Calculated results with some random noise added

h-BN (P63/mmc), aluminum atom occupying a boron site paired with substitutional magnesium on the boron sublattice / approximate HSE06 (remark: Al_B–Mg_B(+1) has rearranged away from the named sites) / fixed-charge binding energy for Al_B(0) + Mg_B(+1) → Al_B–Mg_B(+1): 0.51 eV
HfZrO4 (Pc), complex of Al at a Hf site and interstitial H, an ordered alloy / approximate HSE06 / neutral-state association energy: 4.31 eV
β-Ga2O3, V_O-H_i complex / approximate HSE06 (remark: the atom fills the vacancy; at or just beyond a band edge in HSE06) / E(+1/-1) − E_VBM: 4.18 eV
monoclinic ZrO2, substitutional Mg on the Zr site paired with Cl occupying one O site at nearest-neighbour distance / approximate HSE06 (remark: the host may rearrange around Cl_O–Mg_Zr(+1)) / +3/+1 level relative to the VBM: 1.16 eV
alpha-quartz SiO2 (P3221), complex of a single Ga atom replacing Si and the Na interstitial at nearest-neighbour separation / approximate HSE06 (remark: the host may rearrange around Ga_Si–Na_i(-2); Ga_Si–Na_i(-2) may not be converged; some electrons of Ga_Si–Na_i(-2) may be the host's own; the host may rearrange around Na_i(-1)) / complex binding energy, Ga_Si(-1) + Na_i(-1) → Ga_Si–Na_i(-2): 0.18 eV
zinc-blende ZnS, H_i-H_i pair / approximate HSE06 / stabilization energy of the pair in H_i(+1) + H_i(+1) → H_i–H_i(+2): -0.28 eV
α-Al2O3, Si substituting for Al adjacent to the O interstitial / approximate HSE06 / neutral complex dissociation energy: 3.75 eV
β-Si3N4, C_N-Si_N complex / approximate HSE06 (remark: the host may rearrange around C_N–Si_N(+2)) / transition level above valence band (+2/0): 0.77 eV
wurtzite GaN (P63mc), B at a Ga site paired with a Be atom occupying a Ga site / approximate HSE06 / transition level below conduction band (0/-1): 2.09 eV
sinoite (Si2N2O), C on N's site next to N on O's site / approximate HSE06 / complex binding energy for total charge 0: 0.35 eV
diamond, S on the C sublattice with one O atom in place of a host C atom as its nearest neighbour / approximate HSE06 (remark: O_C–S_C(0) has rearranged away from the named sites) / binding energy of the complex formed via O_C(0) + S_C(0) → O_C–S_C(0): 5.77 eV
zinc-blende InP (F-43m), substitutional S on the P sublattice beside N replacing a P atom / approximate HSE06 / reaction energy gain for N_P(0) + S_P(+1) → N_P–S_P(+1): 0.22 eV
cuprite Cu2O, nearest-neighbour pair of Zn substituting for Cu and Na substituting for Cu / approximate HSE06 / binding energy (positive if they attract) (between neutral defects): 0.67 eV
zinc-blende BAs, As on B's site next to a vacancy of B / approximate HSE06 / complex binding energy, As_B(+1) + v_B(-1) → As_B–v_B(0): 2.1 eV
monoclinic HfO2, N on O's site next to Y on Hf's site / approximate HSE06 (remark: the host may rearrange around N_O–Y_Hf(+5); N_O–Y_Hf(+5) may not be converged; N_O(+5) may not be converged) / energy released by the reaction N_O(+5) + Y_Hf(0) → N_O–Y_Hf(+5): 0.87 eV
w-AlN, substitutional boron on the aluminum sublattice next to carbon on the nitrogen site / approximate HSE06 / binding energy of the pair in charge state -1: 0.55 eV
silicon, +1 state of the Br interstitial / approximate r2SCAN (remark: The program warned of excitonic_instability at the lowest form or on the highest hop, so an electronic state may not be the lowest; At the highest saddle the closed shell isn't the lowest electronic state; If the spin changes on the way, to 2 unpaired electrons, the barrier in r2SCAN in the smaller cell could be as low as 1.60 eV) / migration enthalpy (in all three dimensions): 2.39 eV
4H-SiC, Mg-on-Si substitution directly beside P on the C sublattice / approximate HSE06 / complex binding energy with E_F at the valence band's top: 0.31 eV
alpha-SnO (P4/nmm), K occupying one Sn site in the first coordination shell of a single Y atom replacing Sn / approximate HSE06 / neutral binding energy: 0.64 eV
quartz-type GeO2, Hf_Ge-N_O pair / approximate HSE06 / position of the 0/-1 level above the VBM: 3.97 eV
crystalline InGaZnO4, with Ga and Zn ordered in rows, Sn on the In site paired with a missing In atom / approximate HSE06 (remark: Sn_In–v_In(+2) can rearrange into a lower defect; the host may rearrange around Sn_In–v_In(+2); a lower state of Sn_In–v_In(+2) may be missing; the host may rearrange around Sn_In–v_In(+1)) / transition level above valence band (+2/+1): 0.93 eV
wurtzite BeO, Ca in interstitial configuration, q = +2 / approximate HSE06 (remark: r2SCAN's barrier changed by +0.30 eV from the smaller supercell to the larger, so it may not be converged in the cell's size) / activation energy for migration (within the (0 0 1) plane): 1.97 eV
SrTiO3, Ni atom at an interstitial site carrying total charge +2, tetragonal / approximate HSE06 (remark: At the highest saddle the closed shell isn't the lowest electronic state; If the spin changes on the way, to 2 unpaired electrons, the barrier in r2SCAN could be as low as 1.77 eV; If the spin changes on the way, to 2 unpaired electrons, the barrier in HSE06 could be as low as 1.78 eV) / activation energy for migration (in all three dimensions): 3.17 eV
anatase TiO2, +1 state of diffusing K interstitials / approximate r2SCAN / kinetic barrier to long-range diffusion (in all three dimensions): 0.38 eV
zinc-blende GaP, S at a site normally held by P with a vacant P site as its nearest neighbour / approximate HSE06 (remark: the host may rearrange around S_P–v_P(0); S_P–v_P(-1) can rearrange into a lower defect; the host may rearrange around S_P–v_P(-1); S_P–v_P can rearrange into a lower defect) / 0/-1 level, VBM-referenced: 1.7 eV
CdTe, Si in interstitial configuration in charge state 0, zinc-blende / approximate r2SCAN / rate-limiting migration barrier (in all three dimensions): 0.39 eV
MgO, interstitially diffusing Mn, q = +2, rock-salt, unpaired electrons: 5 / approximate r2SCAN / migration enthalpy (in all three dimensions): 0.79 eV
hafnon, HfSiO4, La_Hf substitutional defect and La occupying one Hf site side by side / approximate HSE06 / energy gain upon La_Hf(0) + La_Hf(0) → La_Hf–La_Hf(0): 0.67 eV
cubic Y2O3 (Ia-3), Zr substituting for Y and a single Hf atom replacing Y on neighbouring sites / approximate HSE06 / pair binding energy (Hf_Y(0) + Zr_Y(-1) → Hf_Y–Zr_Y(-1)): 0.14 eV